α-pentalithium aluminate, Li-site Ho ($\mathrm{Ho_{Li}}$) | ML-r²SCAN with HSE06 band edges (remark: further charges may be stable; 4f levels left out) | trap level E$_{t}$ − E$_{v}$ (+/0): 5.70 eV
CaGa$_{2}$O$_{4}$ (monocalcium gallate) (space group Pna2$_{1}$), Ca-site Tb ($\mathrm{Tb_{Ca}}$) | ML-HSE06 (remark: further charges may be stable; 4f levels left out) | trap level E$_{t}$ − E$_{v}$ (+/0): 4.90 eV
Cu$_{2}$HfTe$_{3}$ (space group C2/m), Hf-site Nb ($\mathrm{Nb_{Hf}}$) | ML-r²SCAN with HSE06 band edges (remark: further charges may be stable) | trap level E$_{t}$ − E$_{v}$ (+/0): 0.09 eV
LiMgBe$_{9}$AlP$_{8}$ (space group P3), P-site S ($\mathrm{S_{P}}$) | ML-r²SCAN with HSE06 band edges (remark: further charges may be stable) | trap level E$_{t}$ − E$_{v}$ (+/0): 1.55 eV
GaAlAsP (space group Pmm2), P vacancy | ML-DD-RSH-CAM (remark: further charges may be stable) | trap level E$_{t}$ − E$_{v}$ (+/0): 1.14 eV
chalcopyrite CuBTe$_{2}$, Cu-site Mo ($\mathrm{Mo_{Cu}}$) | ML-r²SCAN with HSE06 band edges (remark: further charges may be stable) | trap level E$_{t}$ − E$_{v}$ (+/0): 0.51 eV
MgInAlS$_{4}$ (space group Pnma), S on the Al site ($\mathrm{S_{Al}}$) | ML-HSE06 (remark: further charges may be stable) | trap level E$_{t}$ − E$_{v}$ (+/0): 1.37 eV
ordered Hf$_{0.25}$Ti$_{0.75}$O$_{2}$ (space group P2/c), Ti-site Zr ($\mathrm{Zr_{Ti}}$) | ML-DD-RSH-CAM (remark: further charges may be stable) | trap level E$_{t}$ − E$_{v}$ (+/0): 1.00 eV
BaCa$_{2}$P$_{2}$ (space group P-3m1), Ca-site Pm ($\mathrm{Pm_{Ca}}$) | ML-r²SCAN+rVV10 with HSE06 band edges (remark: further charges may be stable; 4f levels left out) | trap level E$_{t}$ − E$_{v}$ (+/0): 2.11 eV
CaSn2F6 (space group P-1), Ho on Ca's site | ML-r²SCAN+rVV10 with HSE06 band edges (remark: further charges may be stable; 4f levels left out) | trap level E$_{t}$ − E$_{v}$ (+/0): 3.29 eV
SrLaAsSe (space group R3m), Se-site F ($\mathrm{F_{Se}}$) | ML-r²SCAN+rVV10 with HSE06 band edges (remark: further charges may be stable) | trap level E$_{t}$ − E$_{v}$ (+/0): 1.33 eV
K3AlAs2 (space group P-1), Si on Al's site | ML-r²SCAN+rVV10 with HSE06 band edges (remark: further charges may be stable) | trap level E$_{t}$ − E$_{v}$ (+/0): 1.03 eV
BaMg$_{2}$As$_{2}$ (space group P-3m1), Mg-site Al ($\mathrm{Al_{Mg}}$) | ML-HSE06 (remark: further charges may be stable) | trap level E$_{t}$ − E$_{v}$ (+/0): 1.67 eV
Ti2Pt2SnSi (space group Pm), B on Si's site | ML-r²SCAN with HSE06 band edges (remark: further charges may be stable) | trap level E$_{t}$ − E$_{v}$ (+/0): 0.10 eV
NaTl$_{6}$In$_{7}$S$_{14}$ (space group R-3), S-site Fe ($\mathrm{Fe_{S}}$) | ML-DD-RSH-CAM (remark: further charges may be stable) | trap level E$_{t}$ − E$_{v}$ (+/0): 1.06 eV
Ba$_{2}$OS (space group R-3m), O-site F ($\mathrm{F_{O}}$) | ML-DD-RSH-CAM (remark: further charges may be stable) | trap level E$_{t}$ − E$_{v}$ (+/0): 3.95 eV
BaAu3GaS4 (space group Pbca), Sb on Au's site | ML-r²SCAN with HSE06 band edges (remark: further charges may be stable) | trap level E$_{t}$ − E$_{v}$ (+/0): 1.16 eV
LaGaO$_{3}$ (lanthanum gallium oxide) (space group P2$_{1}$/m), O-site C ($\mathrm{C_{O}}$) | ML-HSE06 (remark: further charges may be stable) | trap level E$_{t}$ − E$_{v}$ (+/0): 3.12 eV
MnV$_{4}$GeO$_{12}$ (space group R-3), O monovacancy ($\mathrm{v_{O}}$) | ML-DD-RSH-CAM (remark: further charges may be stable) | trap level E$_{t}$ − E$_{v}$ (+/0): 2.90 eV
Ca$_{5}$Ge$_{3}$O$_{11}$ (space group P-1), O-site C ($\mathrm{C_{O}}$) | ML-r²SCAN with HSE06 band edges (remark: further charges may be stable) | trap level E$_{t}$ − E$_{v}$ (+/0): 2.61 eV
Cd$_{2}$GeSiP$_{4}$ (space group I-4), Ge monovacancy ($\mathrm{V_{Ge}}$) | ML-r²SCAN with HSE06 band edges (remark: further charges may be stable) | trap level E$_{t}$ − E$_{v}$ (+/0): 0.70 eV
Co$_{2}$Cr$_{3}$O$_{12}$ (space group Pbcn), Co on the Cr site ($\mathrm{Co_{Cr}}$) | ML-HSE06 (remark: further charges may be stable) | trap level E$_{t}$ − E$_{v}$ (+/0): 0.83 eV
Mg$_{2}$SnSiAs$_{4}$ (space group I-4), As-site O ($\mathrm{O_{As}}$) | ML-HSE06 (remark: further charges may be stable) | trap level E$_{t}$ − E$_{v}$ (+/0): 0.60 eV
PtF$_{4}$ (platinum(IV) fluoride) (space group Fdd2), interstitial Li atom ($\mathrm{Li_{i}}$) | ML-HSE06 (remark: further charges may be stable) | trap level E$_{t}$ − E$_{v}$ (+/0): 2.25 eV
SnHPO$_{4}$ (stannous hydrogen phosphate) (space group P2$_{1}$/c), O-site S ($\mathrm{S_{O}}$) | ML-r²SCAN+rVV10 with HSE06 band edges (remark: further charges may be stable) | trap level E$_{t}$ − E$_{v}$ (+/0): 0.76 eV
AlTaO$_{4}$ (aluminum orthotantalate) (space group I4$_{1}$md), Ta-site N ($\mathrm{N_{Ta}}$) | ML-DD-RSH-CAM (remark: further charges may be stable) | trap level E$_{t}$ − E$_{v}$ (+/0): 1.41 eV
CsNaTe (space group Pnma), Cs self-interstitial ($\mathrm{Cs_{i}}$) | ML-HSE06 (remark: further charges may be stable) | trap level E$_{t}$ − E$_{v}$ (+/0): 2.84 eV
C4H2N2O2STl2 (space group P21/c), As on S's site | ML-HSE06 (remark: further charges may be stable) | trap level E$_{t}$ − E$_{v}$ (+/0): 0.80 eV
HgBeS2 (space group Pna21), Sc on Be's site | ML-DD-RSH-CAM (remark: further charges may be stable) | trap level E$_{t}$ − E$_{v}$ (+/0): 2.86 eV
Ag$_{8}$GeS$_{6}$ (space group Pna2$_{1}$), S-site Fe ($\mathrm{Fe_{S}}$) | ML-r²SCAN with HSE06 band edges (remark: further charges may be stable) | trap level E$_{t}$ − E$_{v}$ (+/0): 1.01 eV
CsAs$_{2}$Se$_{3}$ (space group Pnma), Se-site I ($\mathrm{I_{Se}}$) | ML-r²SCAN+rVV10 with HSE06 band edges (remark: further charges may be stable) | trap level E$_{t}$ − E$_{v}$ (+/0): 1.28 eV
La$_{3}$NiAgSe$_{7}$ (space group P6$_{3}$), Ni on the La site ($\mathrm{Ni_{La}}$) | ML-HSE06 (remark: further charges may be stable) | trap level E$_{t}$ − E$_{v}$ (+/0): 0.01 eV